compound, symmetry, method, result
Mg2MnNbS6, C2/m, ML-r²SCAN+U, density 3.24 g/cm³
CaIrMgGa, C2/m, ML-r²SCAN, least unscreened plasma energy over polarisations 2.55 eV